Estimates for ideal, clean interfaces

surrogate r²SCAN+rVV10 predicts that Pm (0001) on top of YZn (110) has an interfacial work of separation of 2.14 J/m^2.

surrogate r²SCAN+rVV10 gives TbHg (111) on top of ThN (100) an interfacial work of separation of 2.02 J/m^2.

surrogate r²SCAN+rVV10 predicts that P63/mmc Re(10-10) on I4/m Ti5Te4(110) has an interfacial work of separation of 2.03 J/m^2.

surrogate r²SCAN+rVV10 predicts that NbGa$_3$ (001) on top of Ir (111) has an interfacial work of separation of 4.75 J/m^2.

surrogate r²SCAN+rVV10 predicts that P-3m1 ZrTe2(0001) on P63/mmc TiSe(10-10) has an interfacial work of separation of 0.34 J/m^2.

surrogate r²SCAN+rVV10 gives Al (100) on top of Ho (10-11) an interfacial work of separation of 2.57 J/m^2.

surrogate r²SCAN+rVV10 gives R-3m PdCoO2(0001) on I41/amd YSi2(101) an interfacial work of separation of 4.56 J/m^2.

surrogate r²SCAN+rVV10 predicts that Pmmn Ag3Sn(100) on I4/mcm CoSn2(110) has an interfacial work of separation of 1.49 J/m^2.

surrogate r²SCAN+rVV10 predicts that FePt (001) on top of V (100) has an interfacial work of separation of 5.26 J/m^2.

surrogate r²SCAN+rVV10 predicts that Pd (111)/Mg-terminated MgB$_2$ (0001) (remark: this method has passed no lab check, and failed one on pairs that react) has an interfacial work of separation of 4.05 J/m^2.

surrogate r²SCAN+rVV10 predicts that CoGe (100) on top of Hf (10-11) has an interfacial work of separation of 4.7 J/m^2.

surrogate r²SCAN+rVV10 predicts that Y$_3$Ge$_5$ (010) on top of MoGe$_2$ (100) has an interfacial work of separation of 2.13 J/m^2.

surrogate r²SCAN+rVV10 gives DyH$_2$ (110) on top of ZrGe$_2$ (021) an interfacial work of separation of 1.46 J/m^2.

surrogate r²SCAN+rVV10 gives Ni (100) on top of CoGa (110) an interfacial work of separation of 4.01 J/m^2.

surrogate r²SCAN+rVV10 predicts that FeP$_2$ (001) on top of SiO$_2$ (101) (P4$_1$2$_1$2) has an interfacial work of separation of 1.72 J/m^2.

surrogate r²SCAN+rVV10 gives bcc W (100) on top of SrHBr (001) (remark: this method failed a lab check: work of separation) an interfacial work of separation of 0.66 J/m^2.

surrogate r²SCAN+rVV10 predicts that LuIr$_2$ (111) on top of ScB$_{12}$ (111) has an interfacial work of separation of 5.97 J/m^2.

surrogate r²SCAN+rVV10 gives LuIr$_2$ (110) on top of Ru$_2$Si (010) an interfacial work of separation of 4.57 J/m^2.

surrogate r²SCAN+rVV10 predicts that R-3m NaLuS2(0001) on F-43m BAs(111)A has an interfacial work of separation of 0.31 J/m^2.

surrogate r²SCAN+rVV10 predicts that In(101) on Na2O(110) (antifluorite structure) (remark: this method failed a lab check: a work of adhesion's change between two substrates) has an interfacial work of separation of 1 J/m^2.

surrogate r²SCAN+rVV10 predicts that CuZn (110)/MgSiN$_2$ (100) (remark: this method failed its lab check) has an interfacial work of separation of 1.64 J/m^2.

surrogate r²SCAN+rVV10 predicts that Cu (110) on top of Ir$_2$Si (100) has an interfacial work of separation of 4.26 J/m^2.

surrogate r²SCAN+rVV10 gives Fm-3m Cs2GeF6(110) on P63/mmc SrCuAs(10-10) an interfacial work of separation of 0.52 J/m^2.

surrogate r²SCAN+rVV10 gives I4/mmm In(101) on I4/mmm TaNi2(110) an interfacial work of separation of 2.6 J/m^2.

surrogate r²SCAN+rVV10 predicts that NiSi (001) on top of IrO$_2$ (100) has an interfacial work of separation of 3.54 J/m^2.

surrogate r²SCAN+rVV10 gives cubic ZnS (100) on top of SrTiO$_3$ (100) an interfacial work of separation of 1.23 J/m^2.

surrogate r²SCAN+rVV10 predicts that Nb (110)/VN (001) (remark: this method has passed no lab check, and failed one on pairs that react) has an interfacial work of separation of 2.97 J/m^2.

surrogate r²SCAN+rVV10 gives TaO$_2$ (101) on top of Zr$_3$Al$_3$C$_5$ (0001) an interfacial work of separation of 2.24 J/m^2.

surrogate r²SCAN+rVV10 predicts that Pm-3m VRh3(110) on C2/m In2Si2O7(110) (remark: this method failed a lab check: work of separation) has an interfacial work of separation of 2.14 J/m^2.

surrogate r²SCAN+rVV10 predicts that I4/mcm CoSn2(110) on Pmmn Cu3Al(100) has an interfacial work of separation of 2.08 J/m^2.

surrogate r²SCAN+rVV10 predicts that Fd-3m YRh2(100) on Im-3m W(111) has an interfacial work of separation of 4.63 J/m^2.

surrogate r²SCAN+rVV10 gives RuAl (111) on top of TlAgTe (001) (remark: this method failed a lab check: work of separation) an interfacial work of separation of 2.36 J/m^2.